Predictions of a model fitted to DFT (not first-principles results).

We ran ML-DFT (r2SCAN) on MnMo6Na18O18Se5 (space group P1) and found that its E-modulus is 64 GPa. When thallium calcium chloride (TlCaCl3) (space group I4/mmm) is calculated with ML-r2SCAN+rVV10, the E-modulus is 33 GPa. We ran ML-DFT (r2SCAN) on Mn2PdPtSn9Sr4 (space group Cmmm) and found that its E-modulus is 70 GPa. When CuMgTiZn (space group P4mm) is calculated with ML-DFT (r2SCAN), the E-modulus is 127 GPa. When Ga3LuO6 (space group Pna2_1) is calculated with ML-DFT (r2SCAN), the E-modulus is 198 GPa. We ran ML-r2SCAN+U on yttrium molybdate (Y2Mo3O12) (space group C2/c) and found that its E-modulus is 91 GPa. When C4H5AgN4O3 (space group P2_1) is calculated with ML-DFT (r2SCAN), the E-modulus is 20 GPa. When NO4Sc8 (space group R-3m) is calculated with ML-DFT (r2SCAN), the E-modulus is 182 GPa. We ran ML-DFT (r2SCAN) on Ga2IrNi2Pd2Pt (space group P-4m2) and found that its E-modulus is 170 GPa. We ran ML-r2SCAN+rVV10 on InS12Sc7 (space group Pm) and found that its E-modulus is 84 GPa. We ran ML-DFT (r2SCAN) on Al11BeSn12 (space group P4/mmm) and found that its E-modulus is 43 GPa. We ran ML-DFT (r2SCAN) on Au3FeTaTi3 (space group Fm-3m) and found that its E-modulus is 141 GPa. When CsLi2O6Sc3 (space group R3m) is calculated with ML-r2SCAN+rVV10, the E-modulus is 162 GPa. When ordered ZrZnIn0.5Ga0.5 (space group P-6m2) is calculated with ML-DFT (r2SCAN), the E-modulus is 178 GPa. We ran ML-r2SCAN+rVV10 on Gd5Sb3 (space group P6_3/mcm) and found that its E-modulus is 97 GPa. When K3Sb2Sm (space group Ibam) is calculated with ML-r2SCAN+rVV10, the E-modulus is 17 GPa.